Estimated by a model fitted to DFT

{"formula": "orthorhombic BaH2(001) deposited on monoclinic Y2SiO5(10-1)", "xc": "estimated r2SCAN+rVV10", "work of separation (WoS) [J m⁻²]": 1}
{"formula": "Cu(001) in contact with MnP-type NiGe(210)", "xc": "estimated r2SCAN+rVV10", "remark": "this method has passed no lab check, and failed one on pairs that react", "interfacial cleavage energy [J m⁻²]": 2.6}
{"formula": "Zn(0001) in contact with CuAl2-type W2B(101)", "xc": "estimated r2SCAN+rVV10", "remark": "this method has passed no lab check, and failed one on pairs that react", "interfacial cleavage energy [J m⁻²]": 3.2}
{"formula": "Pnma PtGe(001) on I4/mmm Li2CN2(100)", "xc": "estimated r2SCAN+rVV10", "remark": "this method failed a lab check: work of separation", "work of separation (WoS) [J m⁻²]": 0.7}
{"formula": "Zn(0001) on TiSi(210) (FeB structure)", "xc": "estimated r2SCAN+rVV10", "remark": "this method has passed no lab check, and failed one on pairs that react", "interfacial cleavage energy [J m⁻²]": 1.9}
{"formula": "Sb(0001) on TiSi2(010) (C49 structure)", "xc": "estimated r2SCAN+rVV10", "remark": "this method has passed no lab check, and failed one on pairs that react", "interfacial cleavage energy [J m⁻²]": 1}
{"formula": "orthorhombic Si2N2O(110) deposited on orthorhombic BeSiN2(010)", "xc": "estimated r2SCAN+rVV10", "work of separation (WoS) [J m⁻²]": 4.4}
{"formula": "orthorhombic SrSn(010) deposited on TiSi2(001) (Cmcm)", "xc": "estimated r2SCAN+rVV10", "work of separation (WoS) [J m⁻²]": 1}
{"formula": "P21/m NbSe3(001) on Fm-3m Ag(111)", "xc": "estimated r2SCAN+rVV10", "work of separation (WoS) [J m⁻²]": 1}
{"formula": "F-43m CdS(110) on Fm-3m LaP(100)", "xc": "estimated r2SCAN+rVV10", "work of separation (WoS) [J m⁻²]": 0.7}
{"formula": "cubic MgAg(110) deposited on tetragonal V3B2(201)", "xc": "estimated r2SCAN+rVV10", "work of separation (WoS) [J m⁻²]": 2.8}
{"formula": "ferroelectric orthorhombic ZrO2(100) deposited on orthorhombic MgTi2O5(001)", "xc": "estimated r2SCAN+rVV10", "work of separation (WoS) [J m⁻²]": 1.3}
{"formula": "cubic KMgF3(100) deposited on wurtz-stannite Cu2MgSiS4(010)", "xc": "estimated r2SCAN+rVV10", "work of separation (WoS) [J m⁻²]": 0.3}
{"formula": "fcc Cu(111) deposited on orthorhombic ZnGeN2(100)", "xc": "estimated r2SCAN+rVV10", "remark": "this method failed a lab check: work of separation", "work of separation (WoS) [J m⁻²]": 2.2}
{"formula": "L21 Co2FeAl(100) deposited on antiperovskite Ti3InN(100)", "xc": "estimated r2SCAN+rVV10", "work of separation (WoS) [J m⁻²]": 5.5}
{"formula": "cubic FeRh(110) deposited on trigonal BaMg2Sb2(0001)", "xc": "estimated r2SCAN+rVV10", "remark": "this method failed a lab check: work of separation", "work of separation (WoS) [J m⁻²]": 1.8}
{"formula": "rocksaline MgMoN2(0001) deposited on rhombohedral CaPdF6(01-12)", "xc": "estimated r2SCAN+rVV10", "work of separation (WoS) [J m⁻²]": 5.1}
{"formula": "cubic LaNi2(110) deposited on ferroelectric orthorhombic ZrO2(110)", "xc": "estimated r2SCAN+rVV10", "remark": "this method failed a lab check: work of separation", "work of separation (WoS) [J m⁻²]": 2.2}
{"formula": "cubic TiW(111) [bcc (111)] deposited on cubic TaIr3(100)", "xc": "estimated r2SCAN+rVV10", "work of separation (WoS) [J m⁻²]": 5.9}
{"formula": "Sr(111) in contact with lithium niobate-type LiNbO3(11−20)", "xc": "estimated r2SCAN+rVV10", "remark": "this method failed a lab check: a work of adhesion's change between two substrates", "interfacial cleavage energy [J m⁻²]": 1.5}
{"formula": "NiAl(110) in contact with Ti-terminated 211 MAX-type Ti2GaC(0001)", "xc": "estimated r2SCAN+rVV10", "remark": "this method has passed no lab check, and failed one on pairs that react", "interfacial cleavage energy [J m⁻²]": 4.2}
{"formula": "Au(111) in contact with MnP-type NiSi(210)", "xc": "estimated r2SCAN+rVV10", "remark": "this method has passed no lab check, and failed one on pairs that react", "interfacial cleavage energy [J m⁻²]": 2.5}
{"formula": "I4/mmm Y2BiO2(101) on Pm-3m TiRu(100)", "xc": "estimated r2SCAN+rVV10", "work of separation (WoS) [J m⁻²]": 2.3}
{"formula": "cubic MgPd(110) deposited on tetragonal Cu2CdSiTe4(001)", "xc": "estimated r2SCAN+rVV10", "remark": "this method failed a lab check: work of separation", "work of separation (WoS) [J m⁻²]": 1.1}
{"formula": "orthorhombic CaSO4(100) deposited on orthorhombic Ag2GeS3(100)", "xc": "estimated r2SCAN+rVV10", "work of separation (WoS) [J m⁻²]": 0.3}
{"formula": "cubic LaPt2(100) deposited on cubic YP(100)", "xc": "estimated r2SCAN+rVV10", "work of separation (WoS) [J m⁻²]": 1.8}
{"formula": "cubic Fe(110) deposited on orthorhombic Ag2GeS3(100)", "xc": "estimated r2SCAN+rVV10", "remark": "this method failed a lab check: work of separation", "work of separation (WoS) [J m⁻²]": 1.9}
{"formula": "cubic LaMg(100) deposited on cubic BaZrO3(100)", "xc": "estimated r2SCAN+rVV10", "remark": "this method failed a lab check: work of separation", "work of separation (WoS) [J m⁻²]": 1.4}
{"formula": "monoclinic TaTe2(20-1) deposited on cubic Ir(111)", "xc": "estimated r2SCAN+rVV10", "work of separation (WoS) [J m⁻²]": 1.5}
{"formula": "orthorhombic Na2S5(011) deposited on tetragonal Sr2TiO4(001)", "xc": "estimated r2SCAN+rVV10", "work of separation (WoS) [J m⁻²]": 0.4}
{"formula": "F-43m ZnTe(110) on C2/m BaBiO3(10-1)", "xc": "estimated r2SCAN+rVV10", "work of separation (WoS) [J m⁻²]": 1}
{"formula": "cubic K2Pt(110) deposited on columbite CaNb2O6(010)", "xc": "estimated r2SCAN+rVV10", "work of separation (WoS) [J m⁻²]": 1}